the Al(As) alloy at 550 K was studied in ML-DFT-r2SCAN, where its grain boundary segregation free energy equals -0.49 eV.
Within ML-DFT-r2SCAN, the Al(Sn) alloy at 450 K is found to have a grain boundary segregation free energy of -0.67 eV.
the Co(Bi) alloy at 800 K was studied in ML-DFT-r2SCAN, where its grain boundary segregation free energy equals -1.05 eV.
H in Ru at 600 K was studied in ML-DFT-r2SCAN, where its grain boundary segregation free energy equals -0.50 eV.
Within ML-DFT-r2SCAN, Ca in Ti at 850 K is found to have a grain boundary segregation free energy of -0.31 eV.
Bi in Ru at 600 K was studied in ML-DFT-r2SCAN, where its grain boundary segregation free energy equals -1.05 eV.
the Al(Te) alloy at 650 K was studied in ML-DFT-r2SCAN, where its grain boundary segregation free energy equals -1.08 eV.
Sc-doped hcp-Co at 900 K was studied in ML-DFT-r2SCAN, where its grain boundary segregation free energy equals -0.67 eV.